Estimates, from a fitted model

Columns: ML-estimated highest phonon frequency [cm-1]; ML-estimated total thermal conductivity [W/(cm K)]; ML-estimated formation enthalpy [eV per atom]
InDy3C: 329 0.0258 -0.65
MnCs2H9: 1927 0.0147 -0.12
GaGeTe3 (No. 148): 299 0.0104 -0.27
FeKP6Rb2Te6: 453 0.0093 -0.43
RbBrOF4: 716 0.0067 -1.45
IrAlS4 (No. 31): 458 0.124 -0.79
RuGa3Ce10: 196 0.0083 -0.40
Li0.4W0.9Te0.1O3: 1026 0.0212 -2.14
SnMnO2 (No. 53): 577 0.0309 -1.69
MoFeO7Te: 983 0.0249 -1.58
Pr5Se2O10Cl: 759 0.0153 -2.93
Na2CoMo2O8: 912 0.0195 -1.99
MgGa3SiP5: 480 0.127 -0.53
Lu2Ga4O9: 778 0.076 -2.84
Li3BTe2O9: 1122 0.0307 -1.86
EuCu1.76Ge0.04As1.96 (I4/mmm): 218 0.080 -0.68